Machine-learning estimates, not calculations

| formula | space group | case | functional | remark | result |
|---|---|---|---|---|---|
| 4H-SiC | - | P on Si's site next to a vacancy of Si | ML-HSE06 | - | binding energy (positive if they attract) (P_Si(+1) + v_Si(-3) → P_Si–v_Si(-2)) 1.6 eV |
| wurtzite GaN | - | Te on N's site next to Y on Ga's site | estimated HSE06 | shallow levels aren't counted | E(+2/+1) − E_VBM 0.37 eV |
| HfO2 | - | interstitial Mn [0], monoclinic | ML-predicted r2SCAN | - | kinetic barrier to long-range diffusion 2.65 eV |
| monoclinic ZrO2 | - | Ti substituting for Zr adjacent to As occupying one O site | surrogate HSE06 | - | binding energy (positive if they attract) (As_O(+3) + Ti_Zr(0) → As_O–Ti_Zr(+3)) 1.37 eV |
| alpha-Al2O3 | R-3c | Na_Al-Cu_i complex | ML-estimated HSE06 | shallow levels aren't counted | +3/+2 level relative to the VBM 0.28 eV |